Calculated results with some random noise added

With approximate HSE06, we obtain for Sn in place of one Ga atom beside Li substituting for Ga in wurtzite GaN a transition level above valence band (+1/0) of 0.39 eV.
Calculations on a nearest-neighbor pair of La on the Zr site and Ca substituting for Zr in monoclinic ZrO2 with approximate HSE06 (remark: the host may rearrange around Ca_Zr–La_Zr(+2); the host may rearrange around Ca_Zr–La_Zr(0)) yield a position of the +2/0 level above the VBM of 0.29 eV.
Calculations on Ge on Al's site next to Zn on Al's site in corundum (Al2O3) with approximate HSE06 yield a position of the +1/0 level above the VBM of 0.13 eV.
Calculations on aluminum substituting for hafnium next to tin in place of one hafnium atom in m-HfO2 with approximate HSE06 yield a 0/-1 ionization level above the VBM of 0.8 eV.